Estimates, from a fitted model

# ML-estimated elastic constant C12 [GPa]; ML-estimated volume per atom [Å³]; ML-estimated Debye temperature [K]; ML-estimated bulk modulus [GPa]; ML-estimated shear modulus [gigapascals]
ordered Mg0.5Cd0.5Se: 43 27 210 52 16
Si0.95Ni0.05 (R-3m, #166): 64 18.2 560 95 55
ZnP: 48 17.5 380 80 49
W3Si: 170 14.7 440 303 160
ZnCF3: 48 11.5 370 59 26
C0.396Ge0.594Ta: 150 14.4 330 228 100
W0.9Re0.1: 210 15.7 380 330 160
N2H8PdCl6: 11 14.2 240 14.5 7.5